To the reader: each result here is what a machine-learned model estimates the named functional would give, not a calculation or measurement. Some random noise has been added.

Based on ML-predicted HSE06, the defect-pair binding energy (all species neutral, positive for attraction) for the S_Si substitutional defect and W occupying one Ge site in adjacent positions in the SiGe, ordered as zinc blende (the real alloy is random) lattice is estimated at 2.45 eV.
Evaluating the neutral binding energy (referenced to the two isolated neutral defects, positive if pairing is favoured) for silicon containing one Ge atom in place of a host Si atom and interstitial Ti as nearest neighbours with ML-predicted HSE06 gives 0.5 eV.
[ML-predicted HSE06] The neutral binding energy (referenced to the two isolated neutral defects, positive if pairing is favoured) for one Cu atom in an interstitial position paired with the Ru interstitial at nearest-neighbour distance in SiGe, ordered as zinc blende (the real alloy is random) is 0.5 eV.
The ML-predicted HSE06 number for the pair binding energy (neutral charge states, negative if unbound) of the F-on-Ge substitution adjacent to Cu substituting for Ge in SiGe is 1.4 eV.
Our ML-predicted HSE06 estimate of the pairwise binding energy for Ni on the Si sublattice and interstitial vanadium in adjacent positions in the SiGe, ordered as zinc blende (the real alloy is random) lattice (remark: all defects neutral) is about 2.56 eV.
ML-predicted HSE06 predicts the overall binding energy for a cluster of three In and one B substituted next to a vacancy in germanium (remark: all defects neutral) to be 3.36 eV.
ML-predicted HSE06 puts the pairwise binding energy for a complex of the Co_i defect and Mn on the Ge sublattice at nearest-neighbour separation in germanium (remark: all defects neutral) at 1.9 eV.
Turning to a single W interstitial adjacent to substitutional Mn on the Si site in Si (remark: all defects neutral), the ML-predicted HSE06 binding energy amounts to 2.8 eV.
For a system consisting of O occupying one Si site as a nearest neighbour of Bi on the Si sublattice in SiGe (remark: all defects neutral), the ML-predicted HSE06 defect-defect binding energy is about 0.4 eV.
The pair dissociation energy (energy needed to split the neutral pair into isolated neutral defects) for the nearest-neighbour configuration of Nb occupying one Ge site and the Au_i defect in SiGe, ordered as zinc blende (the real alloy is random), according to ML-predicted HSE06, is 3.2 eV.
If ML-predicted HSE06 is used for the Mo_i defect held at a vacancy decorated with four Te on adjacent substitutional sites in germanium, the resulting neutral-interstitial binding energy is 1.62 eV.
According to ML-predicted HSE06, the stepwise interstitial binding energy for a monovacancy with two Zn substituted in its first shell in germanium with the Ag interstitial attached (remark: all defects neutral) equals 3.1 eV.
With the ML-predicted HSE06 functional, the pair stabilization energy (energy saved by combining two neutral defects into a neutral complex) for Si with the B-on-Si substitution sitting right next to the Pd_Si substitutional defect works out to about -0.2 eV.
Our ML-predicted HSE06 estimate of the interstitial detachment energy (cost of moving the added interstitial far from the cluster, all species neutral) for an extra Ta atom between lattice sites attached to a dopant-vacancy complex of composition MgV in Ge (Fd-3m) is 2.6 eV.
